{"compound": "tetragonal WSi2(001)/cubic YZn(110)", "method": "ML-r2SCAN+rVV10", "contact potential [eV]": 0.95}